# Approximate values from a learned model for real and hypothetical materials

Formula; Space group; Functional; Result
Na2GaBiF8; #65; ML-r2SCAN+U; electron effective mass along c 0.96 m_e
CsGa(SeO4)2; #12; ML-r²SCAN; ZPE 71.8 meV per atom